# Neural-network predictions for possibly hypothetical materials (not calculations)

ML-RPBE predicts that the (111) surface of Ir2Al8Si (C2/m) has a DFT (RPBE) adsorption energy for O* of -1.7 eV.
an ML model of the study of adsorption in HSE06+D4 (starting from r2SCAN's structures) predicts that the (100) facet of K$_2$Zn$_2$TeO$_6$ (No. 12) has a HSE06-D4 E$_{ad}$ of H of 0.2 eV.
ML-DFT-r2SCAN gives the (221) facet of Zn$_{11}$Fe$_{10}$Si$_{11}$ (No. 221) a S adsorption energy (r2SCAN) of -1.8 eV.
an ML model of the study of adsorption in HSE06 (starting from r2SCAN's structures) predicts that the (100) facet of ScN (No. 225) has an E$_{ads}$(S) from HSE06 of -0.2 eV.
ML-BEEF-vdW, on RPBE's structures predicts that the (110) facet of Mg$_2$Pd$_4$SSn (No. 227) has an adsorption energy ΔE$_{ads}$ of CO calculated with the BEEF-vdW functional of -0.9 eV.
an ML model of the study of adsorption in HSE06 (starting from r2SCAN's structures) gives the (131) facet of Zr$_2$GeAs$_3$ (No. 65) an E$_{ads}$(N) from HSE06 of 0.0 eV.
an ML model of the study of adsorption in HSE06+D4 (starting from r2SCAN's structures) predicts that the (001) surface of Ni4Pt5 (P1) has an adsorption energy E$_{ads}$ of CO calculated using HSE06 with the D4 dispersion correction of -1.8 eV.
an ML model of the study of adsorption in HSE06 (starting from r2SCAN's structures) gives the (100) facet of BaZn$_2$O$_3$ (No. 71) an adsorption energy E$_{ads}$ of OH calculated with the HSE06 hybrid functional of 1.4 eV.
an ML model of the study of adsorption in HSE06+D4 (starting from r2SCAN's structures) predicts that the (11$\bar{2}$0) facet of AgBiS$_2$ (No. 156) has a HSE06-D4 E$_{ad}$ of H of 0.6 eV.
ML-RPBE predicts that the (10$\bar{1}$1) facet of Bi$_3$AlSi$_6$O$_{18}$ (No. 143) has a *CO adsorption energy ΔE from RPBE of -0.5 eV.
ML-RPBE predicts that the (110) facet of WCrP (No. 62) has a DFT (RPBE) adsorption energy for O* of -1.2 eV.
an ML model of the study of adsorption in HSE06+D4 (starting from r2SCAN's structures) predicts that the (012) surface of CaPt2 (Pmmm) has an adsorption energy E$_{ads}$ of OH calculated using HSE06 with the D4 dispersion correction of -1.2 eV.